| formula | functional | remark | Young's modulus [GPa] |
|---|---|---|---|
| K–Si–B–O glass (29.6 at.% K, 12.8 at.% Si, 6.9 at.% B and 50.7 at.% O) | ML-r²SCAN+rVV10 | a learned potential made the glass | 30 |